Within ML-DFT-r2SCAN, ZrSc4Cu5 (#123) is found to have a smallest principal plasma frequency of 3.57 eV.